# ML estimates (not simulated directly)

## FrCsNaEuBr$_{6}$ (space group Cm)
ML-r2SCAN+rVV10 results
hole effective mass m$_{h}$*: 4 m₀

## MgMnGeO$_{4}$ (space group Imma)
ML-r2SCAN+U results
hole effective mass m$_{h}$*: 2.7 m₀

## C$_{8}$H$_{18}$N$_{2}$GeP$_{2}$S$_{2}$ (space group P2$_{1}$/c)
ML-r2SCAN+rVV10 results
hole effective mass m$_{h}$*: 7 m₀

## Rb$_{2}$Te$_{3}$ (space group Pnma)
ML-r2SCAN+rVV10 results
hole effective mass m$_{h}$*: 1.4 m₀

## RbAgThS3 (space group Cmcm)
ML-r2SCAN+rVV10 results
hole effective mass m$_{h}$*: 1.6 m₀

## KScH$_{2}$As$_{2}$O$_{8}$ (space group C2/c)
ML-r²SCAN results
hole effective mass m$_{h}$*: 9 m₀

## Y$_{3}$Fe$_{2}$Al$_{3}$Te$_{12}$ (space group C2/c)
ML-r2SCAN+U results
hole effective mass m$_{h}$*: 1.4 m₀

## Nb$_{4}$VO$_{12}$ (space group P1)
ML-r2SCAN+U results
hole effective mass m$_{h}$*: 16 m₀

## Ba6Sr3SnGe2S3 (space group P21212)
ML-r2SCAN+rVV10 results
hole effective mass m$_{h}$*: 0.8 m₀

## Ba$_{7}$CaTe$_{2}$O$_{12}$ (space group R32)
ML-r²SCAN results
hole effective mass m$_{h}$*: 1.8 m₀

## Ca4Co3AlO10 (space group Pm)
ML-r2SCAN+U results
hole effective mass m$_{h}$*: 1.9 m₀

## Ac$_{7}$CoBr$_{12}$ (space group R-3)
ML-r2SCAN+rVV10 results
hole effective mass m$_{h}$*: 2.9 m₀

## C8H9CoNO6 (space group P-1)
ML-r2SCAN+rVV10, without spin-orbit coupling, averaged at 300 K, over all directions results
average hole effective mass: 15 m₀

## Na$_{4}$SiSe$_{4}$ (space group P-42$_{1}$c)
ML-r²SCAN results
hole effective mass m$_{h}$*: 2.0 m₀

## ThTe2 (space group P21/c)
ML-r²SCAN results
hole effective mass m$_{h}$*: 0.4 m₀

## FrPd$_{2}$S$_{3}$ (space group R-3m)
ML-r2SCAN+rVV10 results
hole effective mass m$_{h}$*: 2.9 m₀

## Na2LiInF6 (space group P21/c)
ML-r²SCAN results
hole effective mass m$_{h}$*: 15 m₀

## Ag3Sc3HfO8 (space group R-3m)
ML-r²SCAN results
hole effective mass m$_{h}$*: 1.7 m₀

## Ba3PtS2 (space group I4/mmm)
ML-r²SCAN results
hole effective mass m$_{h}$*: 0.8 m₀

## BaLa$_{2}$O$_{4}$ (space group Fd-3m)
ML-r²SCAN results
hole effective mass m$_{h}$*: 2.6 m₀

## C$_{14}$H$_{16}$O$_{3}$Se (space group P-1)
ML-r2SCAN+rVV10 results
hole effective mass m$_{h}$*: 8 m₀

## CaAgRhF$_{6}$ (space group P4$_{2}$nm)
ML-r²SCAN results
hole effective mass m$_{h}$*: 13 m₀

## C$_{16}$H$_{12}$I$_{2}$CuN$_{8}$ (space group P-1)
ML-r2SCAN+rVV10 results
hole effective mass m$_{h}$*: 9 m₀

## In$_{3}$CuSi$_{2}$Te$_{4}$S$_{4}$ (space group C2/m)
ML-HSE results
hole effective mass m$_{h}$*: 1.0 m₀

## AgZn$_{2}$TlO$_{4}$ (space group I-42m)
ML-r²SCAN results
hole effective mass m$_{h}$*: 1.9 m₀

## CaSiAs2S6 (space group Cm)
ML-r²SCAN results
hole effective mass m$_{h}$*: 1.7 m₀

## MgSiAsN (space group R32)
ML-r2SCAN+rVV10, without spin-orbit coupling, averaged at 300 K, over all directions results
average hole effective mass: 0.6 m₀

## Li$_{2}$CaHf$_{2}$N$_{4}$ (space group R-3m)
ML-r2SCAN+rVV10 results
hole effective mass m$_{h}$*: 0.7 m₀

## Cu$_{3}$Co$_{3}$Te$_{2}$S$_{16}$ (space group P1)
ML-r2SCAN+U results
hole effective mass m$_{h}$*: 1.8 m₀

## C10H17O2PS (space group C2)
ML-r2SCAN+rVV10 results
hole effective mass m$_{h}$*: 10 m₀

## Rb2 S4 Sr1 Zr1 (space group P2_12_12)
ML-r2SCAN+rVV10 results
hole effective mass m$_{h}$*: 1.9 m₀

## CaP$_{4}$O$_{11}$ (space group P-1)
ML-r²SCAN results
hole effective mass m$_{h}$*: 12 m₀